Learned estimates of DFT results for materials that may not exist:

When Cd2 Cu3 Ge1 (space group P4132) is calculated with ML-r2SCAN, the E_form is 0.04 eV per atom. When the junction between In0.1875Ga0.8125As and AlAs0.6875Sb0.3125, coherently strained to (001)-oriented In0.625Al0.375As is calculated with ML-HSE06+SOC (remark: this method failed a lab check), the VBM of In0.1875Ga0.8125As relative to AlAs0.6875Sb0.3125 is 0.26 eV. When a-Ge23P22Te55 is calculated with ML-r2SCAN (remark: a learned potential made the glass), the low-frequency dielectric constant is 25.5. We ran ML-r2SCAN+rVV10 on monolayer PbI2 on ZrC(100) and found that its rigid work of separation is 0.30 J m-2. When a-Al2O3 with a Pt3Mo overlayer is calculated with ML-r2SCAN (remark: a learned potential made the glass), the unrelaxed work of adhesion is 1.58 J m-2. When Au1 O6 Pd1 Pt2(110) surface (space group Cmmm) is calculated with ML-r2SCAN, the E_vac − EF is 5.86 eV. We ran ML-r2SCAN+rVV10 on amorphous Zn45Sb41Mg14 oxide (remark: a learned potential made the glass) and found that its density (d) is 5.65 g/cm3. When C4 Fe5 S1 (space group C2/m) is calculated with ML-r2SCAN, the incompressibility is 147 GPa. When ZrN(100)/single-layer BiOBr is calculated with ML-r2SCAN+rVV10, the rigid work of separation is 0.87 J m-2. We ran ML-r2SCAN+rVV10 on RbMgBrCl2 (space group P4/mmm) and found that its electron effective mass is 0.34 m_0. When amorphous Al53Ti47 oxynitride with 50% N is calculated with ML-r2SCAN with HSE06's shift (remark: a learned potential made the glass; this method failed a lab check), the predicted optical gap E_opt from Tauc extrapolation is 3.27 eV. When Br_{S} in La3 Li1 S7 Si1 (space group P63) is calculated with ML-DD-RSH-CAM (remark: further charges may be stable), the (+/0) level relative to the valence band maximum is 3.31 eV.